According to ML-HSE06 + SOC, Cd$_x$Mg$_{1-x}$Te (x = 0.8125)/Zn$_x$Cd$_{1-x}$Te (x = 0.0625) on a (001) CdTe substrate (remark: this method failed a lab check) has a VBO (Cd$_{0.8125}$Mg$_{0.1875}$Te relative to Zn$_{0.0625}$Cd$_{0.9375}$Te) of -0.12 eV. According to ML-HSE06 + SOC, In$_x$Al$_{1-x}$N (x = 0.3125)/Al$_x$Ga$_{1-x}$N (x = 0.3125) on a (10$\bar{1}$0) GaN substrate (remark: this method failed a lab check) has a VBO (In$_{0.3125}$Al$_{0.6875}$N relative to Al$_{0.3125}$Ga$_{0.6875}$N) of 0.09 eV. According to ML-HSE06 + SOC, Al0.4375Ga0.5625As/In0.4375Al0.5625As on GaAs(001) (remark: this method failed a lab check) has a VBO (Al$_{0.4375}$Ga$_{0.5625}$As relative to In$_{0.4375}$Al$_{0.5625}$As) of -0.08 eV. According to ML-HSE06 + SOC, Al$_x$Ga$_{1-x}$N (x = 0.9375)/In$_{0.125}$Al$_{0.375}$Ga$_{0.5}$N on a (10$\bar{1}$0) GaN substrate (remark: this method failed a lab check) has a VBO (Al$_{0.9375}$Ga$_{0.0625}$N relative to In$_{0.125}$Al$_{0.375}$Ga$_{0.5}$N) of -0.43 eV. According to ML-HSE06 + SOC, Zn0.1875Cd0.8125Se/Zn0.5Cd0.5Se0.5625Te0.4375 on Zn0.125Cd0.875Se(001) (remark: this method failed a lab check) has a VBO (Zn$_{0.1875}$Cd$_{0.8125}$Se relative to Zn$_{0.5}$Cd$_{0.5}$Se$_{0.5625}$Te$_{0.4375}$) of -0.46 eV. At the ML-HSE06 + SOC level, In$_x$Al$_{1-x}$N (x = 0.25)/AlN on a (0001) ZnO substrate (remark: this method failed a lab check) shows a VBO (In$_{0.25}$Al$_{0.75}$N relative to AlN) of 0.18 eV. According to ML-HSE06 + SOC, In$_{0.875}$Al$_{0.125}$As$_{0.0625}$P$_{0.9375}$/Hg$_x$Cd$_{1-x}$S (x = 0.3125) on a (110) InP substrate (remark: this method failed a lab check) has a VBO (In$_{0.875}$Al$_{0.125}$As$_{0.0625}$P$_{0.9375}$ relative to Hg$_{0.3125}$Cd$_{0.6875}$S) of 0.60 eV. At the ML-HSE06 + SOC level, In$_{0.25}$Al$_{0.25}$Ga$_{0.5}$As/In$_x$Al$_{1-x}$Sb (x = 0.5) on a (001) In$_{0.25}$Al$_{0.75}$Sb substrate (remark: this method failed a lab check) shows a VBO (In$_{0.25}$Al$_{0.25}$Ga$_{0.5}$As relative to In$_{0.5}$Al$_{0.5}$Sb) of -0.15 eV. At the ML-HSE06 + SOC level, In$_x$Ga$_{1-x}$As (x = 0.0625)/Al$_{0.125}$Ga$_{0.875}$As$_{0.6875}$Sb$_{0.3125}$ on a (001) GaAs substrate (remark: this method failed a lab check) shows a VBO (In$_{0.0625}$Ga$_{0.9375}$As relative to Al$_{0.125}$Ga$_{0.875}$As$_{0.6875}$Sb$_{0.3125}$) of -0.39 eV. At the ML-HSE06 + SOC level, Si$_{0.25}$Ge$_{0.6875}$Sn$_{0.0625}$/Si$_{1-x}$Sn$_x$ (x = 0.09375) on a (001) Si substrate (remark: this method failed a lab check) shows a VBO (Si$_{0.25}$Ge$_{0.6875}$Sn$_{0.0625}$ relative to Si$_{0.90625}$Sn$_{0.09375}$) of 0.55 eV. According to ML-HSE06 + SOC, In0.5Ga0.5As/GaAs0.125Sb0.875 on GaAs(001) (remark: this method failed a lab check) has a VBO (In$_{0.5}$Ga$_{0.5}$As relative to GaAs$_{0.125}$Sb$_{0.875}$) of -0.84 eV. At the ML-HSE06 + SOC level, In$_{0.5}$Al$_{0.5}$As$_{0.1875}$P$_{0.8125}$/Al$_x$Ga$_{1-x}$P (x = 0.375) on a (001) In$_{0.25}$Ga$_{0.75}$P substrate (remark: this method failed a lab check) shows a VBO (In$_{0.5}$Al$_{0.5}$As$_{0.1875}$P$_{0.8125}$ relative to Al$_{0.375}$Ga$_{0.625}$P) of 0.08 eV. At the ML-HSE06 + SOC level, Al$_{0.5625}$Ga$_{0.4375}$As$_{0.6875}$Sb$_{0.3125}$/In$_{0.3125}$Al$_{0.1875}$Ga$_{0.5}$As on a (001) GaAs substrate (remark: this method failed a lab check) shows a VBO (Al$_{0.5625}$Ga$_{0.4375}$As$_{0.6875}$Sb$_{0.3125}$ relative to In$_{0.3125}$Al$_{0.1875}$Ga$_{0.5}$As) of 0.21 eV. At the ML-HSE06 + SOC level, In$_x$Al$_{1-x}$As (x = 0.625)/In$_x$Al$_{1-x}$As (x = 0.8125) on a (001) In$_{0.25}$Al$_{0.75}$Sb substrate (remark: this method failed a lab check) shows a VBO (In$_{0.625}$Al$_{0.375}$As relative to In$_{0.8125}$Al$_{0.1875}$As) of -0.02 eV. According to ML-HSE06 + SOC, Si$_{1-x}$Ge$_x$ (x = 0.28125)/GaAs on a (001) Ge substrate (remark: this method failed a lab check) has a VBO (Si$_{0.71875}$Ge$_{0.28125}$ relative to GaAs) of 0.09 eV. According to ML-HSE06 + SOC, In$_{0.0625}$Ga$_{0.9375}$As$_{0.4375}$P$_{0.5625}$/In$_x$Al$_{1-x}$P (x = 0.75) on a (110) AlAs substrate (remark: this method failed a lab check) has a VBO (In$_{0.0625}$Ga$_{0.9375}$As$_{0.4375}$P$_{0.5625}$ relative to In$_{0.75}$Al$_{0.25}$P) of 0.30 eV.